Neural-network predictions for known or invented materials.

ML-r2SCAN+rVV10 with HSE06 band edges gives Ca2Al2O5(010) [Ima2] contacted by ThP(100) [Fm-3m] (remark: this method failed a lab check) an electron barrier of 1.12 eV. ML-DFT-r2SCAN predicts that a (100) slab of Al3PS3 [#36] has an ionization potential of 6.38 eV. ML-r2SCAN+rVV10 gives Rb2As3 [#69] (remark: without LO-TO splitting) a top optical phonon of 290 cm⁻¹. ML-r2SCAN with HSE06 band edges gives Sb replacing Si (SbSi) in Al2SiO5 [#2] (under the most favorable growth conditions for the defect) (remark: further charges may be stable) a formation energy with Fermi level in mid gap of 2.79 eV. ML-r2SCAN, quasi-harmonic to first order gives Mg4V2S9 [#165] a mean linear thermal expansion at 300 K by r2SCAN of 14.9 10⁻⁶/K. ML-r2SCAN+rVV10 predicts that Co(0001) on MgO(001) (rock salt structure) (remark: this method failed a lab check) has a work of separation of 0.87 J/m². ML-DFT-r2SCAN predicts that SrCaLaSi2GePd7 [#6] has a shear modulus of 35.0 GPa. ML-r2SCAN+rVV10 with HSE06 band edges predicts that O on P's site in Ba3Sn2P4 [P21/c] (in the growth that favours it most) (remark: further charges may be stable) has a formation energy with Fermi level in mid gap of 1.53 eV. ML-DFT-r2SCAN predicts that Al5Sb4P [#141] has an estimated band gap of 0.84 eV. ML-r2SCAN+rVV10 predicts that Ga-Al-W-O glass (cation ratio Ga:Al:W = 49:30:21) (remark: a learned potential made the glass) has a density of 4.95 g/cm³. ML-r2SCAN+U gives Ni4O3(O2) [#166] a bulk modulus of 174 GPa. ML-DFT-r2SCAN gives a (001) slab of Hf2Nb10Fe3Tc3Sn2 [#99] a work function of 4.25 eV. ML-DFT-HSE06 gives NbNiPS4 [I4/mmm] an estimated band gap of 0.00 eV. ML-r2SCAN with HSE06 band edges gives a H interstitial defect (H_i) in cubic scandium trifluoride (under the most favorable growth conditions for the defect) (remark: further charges may be stable) a formation energy with Fermi level in mid gap of 1.01 eV. ML-DFT-r2SCAN gives Ho3GaOS5 [#1] an electronic permittivity of 6.00. an ML model of the study of a defect (r2SCAN, against HSE06's band edges) gives B replacing Si (BSi) in cubic perovskite strontium metasilicate (remark: further charges may be stable) a defect's formation energy in mid-gap, under the growth that favours it of 1.30 eV. ML-r2SCAN+rVV10 gives Ga(010) on ZrSi(210) (remark: this method failed a lab check) a work of separation of 2.15 J/m². ML-DFT-r2SCAN predicts that the (021) surface of La2Zr3Ge4 [Pnma] has a surface energy of 1.38 J/m². ML-r2SCAN+rVV10 with HSE06 band edges predicts that Pm-3m MgPd(100) on Pm-3m SrMnO3(110) (remark: this method failed a lab check) has an electron barrier of 0.06 eV. ML-r2SCAN+U gives Ba2Nd2VCr3O15 [#81] a shear modulus of 36.6 GPa. ML-DFT-r2SCAN gives Sc3TcGa2 [#164] (remark: without LO-TO splitting) a top optical phonon of 265 cm⁻¹. ML-DFT-r2SCAN gives a (112) slab of Ti3TaNi2 [#123] a work function of 3.98 eV. ML-DFT-r2SCAN gives Li5ReO6 [#12] (T = 300 K) an isotopically pure lattice thermal conductivity of 3.7 W/(m K). ML-r2SCAN with HSE06 band edges gives a ScNi2Ga/ZnTe(001) Schottky contact (remark: this method failed a lab check) an electron barrier of 0.82 eV. ML-PBE0 predicts that Ga replacing Ti (GaTi) in hafnium titanate (HfTiO4) [#141] (remark: further charges may be stable) has a transition level above valence band (+1/0) of 0.66 eV. ML-DFT-r2SCAN gives Ti2Ni3Pt3 [#194] a resistivity at 300 K of 25.6 μΩ cm. ML-r2SCAN+rVV10 predicts that SiH2ClCsN5 [#15] has a bulk modulus of 25.6 GPa. ML-DFT-r2SCAN gives the interchange of one Ge atom and one Ir atom in IrGe2 [#70] (charge: 0) an energy to exchange two nearby atoms of 2.34 eV. ML-DFT-r2SCAN gives a (001) slab of Sc4NbRh3 [#139] a work function of 3.42 eV. ML-BEEF-vdW, on RPBE's structures predicts that the (010) surface of CuIn2Ge2N5 [P1] has an adsorption energy of N by BEEF-vdW of 1.73 eV. ML-DFT-r2SCAN predicts that NaDyF4 [#62] has a bulk modulus of 79 GPa. ML-r2SCAN with HSE06's shift gives Si21.7La13.1Ca6.1O39N20.1 glass (remark: a learned potential made the glass; this method failed a lab check) an estimated Tauc gap of 4.39 eV.